Machine-learning estimates, not calculations

At the ML-predicted r2SCAN+rVV10 level, a cubic Mo3Si(100)/tetragonal ZrH2(112) junction shows a work of separation of 3.84 J/m².
According to ML-predicted r2SCAN+rVV10, a cubic Rb3AuO(110)/orthorhombic YAlO3(001) junction has a work of separation of 0.44 J/m².
At the ML-predicted r2SCAN+rVV10 level, AgMg(110) on Al2O3(0001) (corundum structure) (remark: this method failed a lab check: a work of adhesion's change between two substrates) shows a work of separation of 1.12 J/m².
According to ML-predicted r2SCAN+rVV10, a cubic Laves phase YNi2(111)/hexagonal Dy(0001) junction has a work of separation of 2.8 J/m².
According to ML-predicted r2SCAN+rVV10, F-43m CuI(110) on Fm-3m PrN(100) has a work of separation of 0.4 J/m².
According to ML-predicted r2SCAN+rVV10, an orthorhombic BaI2(001)/hexagonal BeO(10-10) junction has a work of separation of 0.45 J/m².
At the ML-predicted r2SCAN+rVV10 level, Pm-3m MgAg(100) on I4/mcm Co2B(101) shows a work of separation of 3 J/m².
At the ML-predicted r2SCAN+rVV10 level, I4/mcm Co2B(101) on P4/nmm ZrSiS(001) shows a work of separation of 1.58 J/m².
At the ML-predicted r2SCAN+rVV10 level, a rock-salt TbAs(100)/orthorhombic Cr3C2(001) junction shows a work of separation of 2.5 J/m².
According to ML-predicted r2SCAN+rVV10, a trigonal MgO2H2(0001)/β-PbF2(111) junction has a work of separation of 0.37 J/m².
According to ML-predicted r2SCAN+rVV10, a hexagonal LaCu2(0001)/cubic Laves phase PrPt2(111) junction has a work of separation of 2.81 J/m².
According to ML-predicted r2SCAN+rVV10, Sb(0001) on HfGeO4(001) (scheelite structure) (remark: this method failed a lab check: a work of adhesion's change between two substrates) has a work of separation of 0.29 J/m².